Output of a DFT surrogate (not first-principles results)

ML-r2SCAN meta-GGA predicts that ordered Ti2Al0.5In0.5 in C2/m has an Im ε_inter at ħω = 2 eV of 23.4.

ML-r²SCAN shifted to the HSE06 gap predicts that BeZnGe2As4 in I-4 has a long-wavelength birefringence of 0.028.